Estimates, from a fitted model

For each compound: ML-estimated energy gap [eV]; ML-estimated enthalpy of formation [eV/atom]; ML-estimated static relative permittivity; ML-estimated high-frequency dielectric constant; ML-estimated polycrystalline shear modulus [GPa]
BiGaGd₄S₉: 2.14 -1.7 22.3 7.5 30.7
Cd₀.₀₆In₀.₉₄Te₀.₀₃As₀.₉₇: 0.55 -0.27 15.2 12 26.8
Sn₀.₉Ca₀.₁S: 1.21 -0.65 41.2 13 20.2
GaYBa₂O₅: 4.85 -3.1 15.8 3.6 50.0
Tl₂Li₂GeO₄: 3.38 -1.6 14.9 4.2 20.2
Cr₂Ge₃Pb₃O₁₂: 2.62 -1.8 25.0 4.5 49.7
Y₂Na₂Si₃O₁₀: 6.68 -3.3 8.3 2.7 47.7
Eu₂LuO₄: 2.96 -3.6 18.1 4.5 60